Machine-learning estimates:

## ScZn/ZnSe(110) interface
ML-r2SCAN with HSE06 band edges results
remark: this method failed a lab check
electron barrier: 0.43 eV

## PdAg2Pt2 in P-1, No. 2, (212) slab
ML-RPBE results
adsorption energy of H by RPBE: -0.38 eV

## MgPtSi in Pnma, No. 62, (100) slab
ML-r²SCAN results
adsorption energy of H by r2SCAN: -0.28 eV

## PdCu3Hg4 in Pmmm
ML-r²SCAN results
predicted band gap: 0.00 eV

## CePt2O4 in I41/a
ML-r2SCAN+U results
plasma frequency: 1.68 eV

## junction between In0.875Al0.125P0.9375Sb0.0625 and InP on In0.8125Al0.1875P(001)
ML-HSE06 + SOC results
remark: this method failed a lab check
electron barrier from the first layer into the second: -0.11 eV

## Pb3Al4O12 in P-1, No. 2
ML-r2SCAN+rVV10 results
bulk modulus: 176 GPa

## ZrFe5Zn7 in P1
ML-r²SCAN results
predicted band gap: 0.00 eV

## CuInGe2P4 in P-1, No. 2
ML-r2SCAN+rVV10 results
remark: without LO-TO splitting
top optical phonon: 400 cm⁻¹

## Cs6CdBr6Cl2 in Fm-3m, No. 225
ML-r2SCAN+rVV10 results
mean electron mass: 0.52 electron masses

## Eu3Ga5O12 in Ia-3d, No. 230
ML-r²SCAN results
mean linear thermal expansion at 300 K: 7.2 ppm/K

## HgV2TeO8 in P1, No. 1, (01-1) slab, from the bulk band edges
ML-HSE results
ionization potential: 8.26 eV

## Sb4Se3S3 in Pmc21, No. 26, point defect Zn_Sb
an ML model of the study of a defect (r2SCAN+rVV10, against HSE06's band edges) results
remark: further charges may be stable
defect's formation energy in mid-gap, under the growth that favours it: 0.61 eV

## Ba2VWO6 in P-1
ML-r2SCAN+U results
mean electron mass: 1.25 electron masses

## Mo63Zr20P17 amorphous alloy
ML-r²SCAN results
remark: a learned potential made the glass; the modulus is about 15% above a fully relaxed glass's
Young's modulus: 158 GPa

## Sr2InNbO6 in P21/c, No. 14, point defect Zr_In
ML-r2SCAN with HSE06 band edges results
remark: further charges may be stable
transition level above valence band (+1/0): 4.54 eV

## GeTe7Pd21Rh in P2/m, No. 10
ML-r2SCAN+rVV10 results
shear modulus: 30.0 GPa

## Lu3CuSi2 in Pnma, No. 62, (013) slab
ML-r²SCAN results
work function: 3.69 eV

## NbAlNiAsF8 in Pbcn, No. 60, point defect As_Ni
ML-r2SCAN+rVV10 with HSE06 band edges results
remark: further charges may be stable
transition level above valence band (+1/0): 1.29 eV

## ScNi2/InGaP2(001) interface
ML-r²SCAN results
interface energy: -0.41 J/m²

## Pt in Fm-3m, No. 225, dilute Mn impurity
ML-r²SCAN results
heat of solution from its element: -2.15 eV

## Mg2Zn3SeS4 in I-4m2, No. 119, (118) slab
ML-r²SCAN results
surface energy: 0.61 J/m²

## KNpH2F8 in P-1, No. 2
ML-r²SCAN results
predicted band gap: 1.10 eV

## amorphous 72.4La2O3-27.6HfO2 (mol%)
ML-r2SCAN+rVV10 results
remark: a learned potential made the glass
formation energy: -3.71 eV/atom